Formula  Symmetry  Case  Method  Result
orthorhombic BiMoNb2O8  Pmmn, no. 59  at 300 K  ML-r2SCAN+U  isotopically pure lattice thermal conductivity 3.7 W m-1 K-1
orthorhombic O4Sc3Se8Sn3Tl3  Imma, no. 74  at 300 K  ML-r2SCAN  isotopically pure lattice thermal conductivity 0.73 W m-1 K-1
monoclinic La3O11Pd2Ti  P21, no. 4  temperature: 300  ML-r2SCAN  κL (avg., isotopically pure, 300 K, r2SCAN-BTE) 2.64 W m-1 K-1
hexagonal O3PrY  P63/mmc, no. 194  at 300 K  ML-r2SCAN  isotopically pure lattice thermal conductivity 8.5 W m-1 K-1
monoclinic As4Ba3LiNa3Sr  P21, no. 4  at 300 K  ML-r2SCAN  isotopically pure lattice thermal conductivity 1.00 W m-1 K-1
triclinic At2Na2PtRa  P1, no. 1  temperature: 300  ML-r2SCAN  κL (avg., isotopically pure, 300 K, r2SCAN-BTE) 0.42 W m-1 K-1
tetragonal KLaPb4Se6  I41/amd, no. 141  temperature: 300  ML-r2SCAN+rVV10  κL (avg., isotopically pure, 300 K, r2SCAN-BTE) 1.09 W m-1 K-1
orthorhombic Li2S3Si  Cmc21, no. 36  at 300 K  ML-r2SCAN+rVV10  isotopically pure lattice thermal conductivity 6.8 W m-1 K-1
triclinic BaCrHfO6  P-1, no. 2  -  ML-r2SCAN  κL (avg., isotopically pure, 300 K, r2SCAN-BTE) 1.37 W m-1 K-1
monoclinic MgP2  C2/c, no. 15  -  ML-r2SCAN+rVV10  κL (avg., isotopically pure, 300 K, r2SCAN-BTE) 11.5 W m-1 K-1
orthorhombic BaCu4O8Sr  Cmmm, no. 65  temperature: 300  ML-r2SCAN  κL (avg., isotopically pure, 300 K, r2SCAN-BTE) 11.3 W m-1 K-1
monoclinic O6Si2Zr  P2/m, no. 10  -  ML-r2SCAN  κL (avg., isotopically pure, 300 K, r2SCAN-BTE) 8.5 W m-1 K-1
Er3Si2O8F  C2/c  at 300 K  ML-r2SCAN  isotopically pure lattice thermal conductivity 2.73 W m-1 K-1
monoclinic C13H23BN2  P21, no. 4  -  ML-r2SCAN+rVV10  κL (avg., isotopically pure, 300 K, r2SCAN-BTE) 1.29 W m-1 K-1
K3GdSc2O6  C2/m  at 300 K  ML-r2SCAN  isotopically pure lattice thermal conductivity 5.4 W m-1 K-1
triclinic Be3CaN8Si4  P-1, no. 2  at 300 K  ML-r2SCAN  isotopically pure lattice thermal conductivity 11.4 W m-1 K-1